These calculated values have been blurred a little, so none is exact.

Within the approximate LDA (Quantum ESPRESSO, on a learned potential's structure, mesh ang: 32) approximation, the segregation energy per defect for a Σ7(123) grain boundary in Mo with O for its tight atom, in a 2-fold cell takes the value -2.28 eV.
Next is C for Ge in the film (site 1, with 3 Ti and 3 Ge as neighbours) at a contact of amorphous Ti0.50(Si,Ge)0.50 on Si0.5Ge0.5, sample 2, where approximate HSE06+SOC puts the n-SBH change at about 0.1 eV.
For the E_rel (lowest found at r = 4.54 Å, q = -3, zero at the nearest pair) of a magnesium–indium defect pair (Mg_Hf–In_Hf) in monoclinic HfO2, approximate r2SCAN yields -0.05 eV.
The short answer is that the approximate HSE06+SOC E_v(In0.4375Al0.5625P) - E_v(GaAs0.75P0.25) for an InAlP (In fraction 0.4375)/GaAsP (P fraction 0.25) heterostructure on GaAs(001) is -0.74 eV.
Approximate r2SCAN (Ansatz, relaxing) | a Σ9(114) grain boundary in W with B in hole 1, in a 2-fold cell | segregation energy per defect | about -4.54 eV
We report the approximate r2SCAN (+/0) donor level above the valence band for a magnesium–hafnium defect pair (Mg_Al–Hf_Al) in wurtzite AlN as about -0.08 eV.
Question: For a vacancy–niobium defect pair (V_W–Nb_W) in 2H-WSe2 (P63/mmc, no. 194), what is the (2-/3-) triple acceptor level above the valence band in approximate r2SCAN? Answer: about 1.05 eV.
The approximate HSE06 result for the ΔE_seg (In0.5Ga0.5As bulk → interface) of Fe in place of Al, Ga or In at the interface of In0.5Al0.5As on In0.5Ga0.5As(001) (1.44×10¹⁴ per cm²) is about 0.01 eV.
Going by approximate r2SCAN+rVV10 with HSE06 band edges, the E_c(WTeSe) - E_c(PtSSe) for the 2D heterostructure WTeSe/PtSSe should be about 0.15 eV.
Approximate r2SCAN+rVV10 with HSE06 band edges E_v(GeBi2Te4) - E_v(BiClTe) for the 2D heterostructure BiClTe/GeBi2Te4 (remark: this method failed a lab check: barrier for holes): 0.9 eV.
Here the migration barrier for 3D percolation for lanthanum interstitial migration in bixbyite In2O3 (q=+3) is given by approximate r2SCAN as about 2.33 eV.
Within approximate HSE06, the (0/-) acceptor level below the conduction band for a zinc–calcium defect pair (Zn_Al–Ca_Al) in alpha-Al2O3 (R-3c, no. 167) comes to 6.7 eV.
Q: What is the approximate r2SCAN migration barrier height along [0 0 1] for migration of the O_N–V_N pair in β-Si3N4 (q=+2) (remark: At the highest saddle the closed shell isn't the lowest electronic state)? A: 4.7 eV.
For a nitrogen–boron defect pair (N_Ge–B_Ge) in diamond-cubic Ge (Fd-3m, no. 227), we find the approximate HSE06 binding energy (neutral defects, positive means attraction) to be about 0.8 eV.
Turning to migration of the Zr_Ti–V_Ti pair in anatase TiO2 (q=-4) (remark: The r2SCAN search in 96 sites also met a path whose top is at only about 2.0 eV), the approximate r2SCAN migration barrier for 3D percolation amounts to about 3.4 eV.
Approximate HSE06 puts the metastable acceptor ionization energy (0/-) for a silicon–calcium defect pair (Si_Hf–Ca_Hf) in baddeleyite-type HfO2 (remark: the host may rearrange around Ca_Hf–Si_Hf(0)) at about 1.73 eV.
Estimated E_rel (lowest found at r = 3.45 Å, q = +2, zero at the nearest pair) for an antimony–fluorine defect pair (Sb_Ge–F_O) in rutile GeO2 (approximate r2SCAN): about -0.5 eV.
